Estimates, from a fitted model

Columns: ML-estimated heat of formation [eV/atom]; ML-estimated compression modulus [GPa]; ML-estimated thermal conductivity [W/m·K]
Au11Co2 = 0.08 164 56
FeNiP2 = -0.50 175 15.9
Al2Ge = -0.06 71 41.3
CeH1.5F0.4 = -1.33 59 6.0
GeSb6As10 = -0.03 48.2 1.46
CoPb = 0.14 103 11.9
Cs3Tb = 0.09 3.40 2.57
S4SiTi = -1.12 31.0 2.33